compound; space group; case; method; remark; result
Si0.84375Ge0.15625/Ge on Al0.25Ga0.75As(001); -; -; ML-HSE06+SOC; this method failed a lab check; barrier height for holes going from the first layer to the second layer -0.5 eV
cubic barium selenide (100)/hexagonal SrCuAs(101̄0) junction; -; -; ML-r²SCAN+rVV10 with HSE06 band edges; -; barrier height for holes going from the film to the substrate -2.2 eV
orthorhombic AgF₄Fr₂Na; Ima2; -; ML-r²SCAN+rVV10; -; E_form -2.4 eV/atom
monoclinic Ba₂Cu₂STe₂; C2/m; -; ML-r²SCAN+rVV10; without LO-TO splitting; highest Γ-point phonon frequency 272 1/cm
Na2Ho2B2TeO10; P21/c; Na migration by the interstitial mechanism, charge: 1, path: the easiest; ML-r²SCAN on a learned potential's paths; -; diffusion energy barrier 0.2 eV
cubic CaO₆Ra₂W; Fm3̄m; Sb substituting for W (Sb_W), at the chemical potential limit most favorable to the defect; ML-r²SCAN with HSE06 band edges; further charges may be stable; defect formation enthalpy with the Fermi energy at midgap -0.4 eV
triclinic BaPtS₆; P1̄; -; ML-r2SCAN meta-GGA; -; predicted Eg 1.5 eV
tetragonal Ga₂O₆Sr₄Te; I4/mmm; -; ML-r2SCAN meta-GGA; -; effective hole mass 0.8 m₀
crystalline Mo₃W–a-HfO₂ interface, with 2 O/nm² at the interface; -; -; ML-r2SCAN meta-GGA; a learned potential made the glass; W_sep (unrelaxed) 2.8 J m-2
monoclinic As₄FeHf₂Mn₃Pd; Pm; -; ML-r2SCAN meta-GGA; -; plasma frequency ωp 1.4 eV
triclinic AlGe₃In₂P₆Sb₃; P1; -; ML-r²SCAN+rVV10; -; shear modulus G 34 GPa
monoclinic CaO₈P₂Zn₂; Cm; vacancy on the O sublattice (V_O), at the chemical potential limit most favorable to the defect; ML-r²SCAN with HSE06 band edges; further charges may be stable; defect formation enthalpy with the Fermi energy at midgap 1.2 eV
tetragonal AuCa₃Pt₂; P4/mmm; -; ML-r2SCAN meta-GGA; -; plasma frequency ωp 5.2 eV
tetragonal Ga₄Hf₆MgZn₃; I4mm; (100)-oriented surface; ML-r2SCAN meta-GGA; -; electron work function 4.2 eV
germanium(110) with a trichromium silicide overlayer; -; -; ML-r2SCAN meta-GGA; -; γ_int 1.9 J m-2
cubic BaMg₃Te₅Zn; P2₁3; (210)-oriented surface; ML-r2SCAN meta-GGA; -; ionisation energy 5.2 eV
Ga2O3; C2/m; Rh on Ga's site; ML-PBE0; further charges may be stable; (1+/0) charge transition level above the VBM 1.6 eV
tetragonal lanthanum oxybromide (001)/corundum-type Mg₄Nb₂O₉(0001) junction; -; -; ML-r²SCAN+rVV10 with HSE06 band edges; -; barrier height for holes going from the film to the substrate -1.7 eV
amorphous 37.9In₂O₃-35.9HfO₂-26.2TiO₂ (mol%); -; -; ML-r²SCAN+rVV10; a learned potential made the glass; formation energy -2.7 eV/atom
orthorhombic lanthanum ferrite (100)/tetragonal InGaP₂(112) [zincblende (110)] junction; -; -; ML-r²SCAN+rVV10 with HSE06 band edges; -; barrier height for holes going from the film to the substrate -2.2 eV
rhombohedral MgO₃Ti; R3̄; Cl substituting for O (Cl_O); ML-r²SCAN with HSE06 band edges; further charges may be stable; (1+/0) charge transition level above the VBM 4.2 eV
cubic scandium oxide (110)/tetragonal AlInP₂(100) [zincblende (110)] junction; -; -; ML-r²SCAN+rVV10 with HSE06 band edges; -; barrier height for holes going from the film to the substrate -2.6 eV
Cu8GeS6; Pna21; Sb on Ge's site; ML-r²SCAN with HSE06 band edges; further charges may be stable; (1+/0) charge transition level above the VBM 0.9 eV
C15 HfMo₂(110)/rhombohedral boron subarsenide (011̄2) interface; -; -; ML-r²SCAN+rVV10 with HSE06 band edges; this method failed a lab check; electron barrier height 1.2 eV